{"compound": "Cr(110)/Mo2N(100) stack", "method": "ML-r²SCAN+rVV10", "remark": "this method failed a lab check", "work of separation [J/m2]": 3.88}
{"compound": "La2MgHgSe5", "space_group": "Cmc2_1", "system": "Li_Hg", "method": "ML-HSE06 hybrid DFT", "remark": "further charges may be stable", "(0/-) thermodynamic transition level above the valence band edge [eV]": 0.07}
{"compound": "crystalline Nb3TaN4 on top of a-HfO2, with 4.5 interfacial O atoms per nm²", "method": "ML-r2SCAN meta-GGA", "remark": "a learned potential made the glass", "rigid work of separation [J/m2]": 4.51}
{"compound": "Sr2AuP", "space_group": "Amm2", "method": "ML-r²SCAN+rVV10", "E_f [eV/atom]": -1.02}
{"compound": "Re3Au12C2F25", "space_group": "P21/c", "method": "ML-r2SCAN meta-GGA", "effective mass of holes [mₑ]": 3.7}
{"compound": "BaNi2Fe(PO4)3 (110)", "space_group": "Imma", "system": "from the bulk band edges", "method": "ML-r²SCAN+U", "E_vac − E_VBM [eV]": 6.64}
{"compound": "R-3m LiRhO2(10-14) on I-42d CuInSe2(110)", "method": "ML-r²SCAN+rVV10", "remark": "this method failed a lab check", "work of separation [J/m2]": 1.11}
{"compound": "CsPb3Br7", "space_group": "C2/m", "method": "ML-r²SCAN+rVV10", "G-modulus [GPa]": 7.1}
{"compound": "Na2Sr2Cu2SnGeSe8", "space_group": "Ama2", "method": "ML-r²SCAN and r²SCAN+rVV10", "electronic part of the relative permittivity (ε_el)": 6.59}
{"compound": "Zr", "space_group": "P6_3/mmc", "system": "Pd in dilute solid solution", "method": "ML-r2SCAN meta-GGA", "E_sol relative to the pure solute element [eV]": -0.47}
{"compound": "RbNaSeO3", "space_group": "P-3m1", "system": "at 300 K", "method": "ML-r2SCAN meta-GGA", "lattice thermal conductivity without isotope scattering [W/mK]": 1.45}
{"compound": "InTm4O7", "space_group": "Pmn21", "method": "ML-r2SCAN meta-GGA", "bulk modulus K [GPa]": 136}
{"compound": "Cs4CaH4S", "space_group": "I4/m", "method": "ML-HSE06 hybrid DFT", "predicted energy band gap [eV]": 3.78}
{"compound": "LiNiCr(PO4)2", "space_group": "Pmma", "method": "ML-HSE06 hybrid DFT", "electronic part of the relative permittivity (ε_el)": 3.14}
{"compound": "K14Li4Os7O39 (001)", "space_group": "C2/c", "method": "ML-r2SCAN meta-GGA", "E_vac − E_VBM [eV]": 4.46}
{"compound": "MnBr2·4H2O", "space_group": "P2_1/c", "method": "ML-r²SCAN+U", "bulk modulus K [GPa]": 22.2}
{"compound": "amorphous AlSiPOx (Al:Si:P = 48:44:8)", "method": "ML-r²SCAN+rVV10", "remark": "a learned potential made the glass", "Young's modulus E [GPa]": 85}
{"compound": "interface of NaTaO3 with LaGaO3, coherently strained to (001)-oriented LaAl0.75Sc0.25O3", "method": "an ML model of a dielectric-dependent hybrid+SOC", "remark": "this method failed a lab check", "VBO (NaTaO3 relative to LaGaO3) [eV]": -0.25}
{"compound": "TiSbTe4", "space_group": "C2/m", "method": "ML-HSE06 hybrid DFT", "predicted energy band gap [eV]": 0.00}
{"compound": "BaNi8Zn11S4", "space_group": "R-3", "method": "ML-r²SCAN+rVV10", "bulk modulus K [GPa]": 101}
{"compound": "HfPb on top of a-HfSiO4", "method": "ML-r2SCAN meta-GGA", "remark": "a learned potential made the glass; this method failed a lab check", "effective work function (EWF) [eV]": 4.24}
{"compound": "SrGaInSe4", "space_group": "P4/nbm", "system": "neutral V_In, In-rich", "method": "ML-r²SCAN+rVV10", "defect formation energy [eV]": 4.31}
{"compound": "rock-salt MgO(100) covered by fcc Ni(111)", "method": "ML-r²SCAN+rVV10 with HSE06 band edges", "remark": "this method failed a lab check", "E_c − E_F at the interface [eV]": 3.34}
{"compound": "amorphous TaHfZrOx (Ta:Hf:Zr = 55:37:8)", "method": "ML-r²SCAN with HSE06's shift", "remark": "a learned potential made the glass; this method failed a lab check", "predicted Tauc gap [eV]": 4.79}
{"compound": "HfV4W", "space_group": "F-43m", "method": "ML-r2SCAN meta-GGA", "G-modulus [GPa]": 28.2}
{"compound": "amorphous yttrium silicon oxide (Si/(Y+Si) = 0.1)", "method": "ML-r2SCAN meta-GGA", "remark": "a learned potential made the glass", "ε(0)": 17.2}
{"compound": "InP", "space_group": "F-43m", "system": "Sn on In's site, in the growth that favours it most", "method": "ML-r²SCAN+rVV10 with HSE06 band edges", "remark": "further charges may be stable", "ΔH_f (E_F = E_VBM + E_g/2) [eV]": -0.08}
{"compound": "SrAl2O(BO3)2", "space_group": "P1", "system": "V_O", "method": "ML-DD-RSH-CAM", "remark": "further charges may be stable", "(0/-) thermodynamic transition level above the valence band edge [eV]": 8.75}
{"compound": "W3Cd on top of a-HfO2", "method": "ML-r2SCAN meta-GGA", "remark": "a learned potential made the glass; this method failed a lab check", "effective work function (EWF) [eV]": 3.85}
{"compound": "TiN(001)/Al2SiO5(101) stack", "method": "ML-r²SCAN+rVV10 with HSE06 band edges", "E_c − E_F at the interface [eV]": 1.80}
{"compound": "LaSc3Se6", "space_group": "P2_1/m", "system": "Sc_i, in the growth that favours it most", "method": "ML-r²SCAN with HSE06 band edges", "remark": "further charges may be stable", "ΔH_f (E_F = E_VBM + E_g/2) [eV]": -0.57}
{"compound": "Nb2Fe4Co2Si (105)", "space_group": "I4/mmm", "method": "ML-r²SCAN+rVV10", "surface energy γ [J/m2]": 2.80}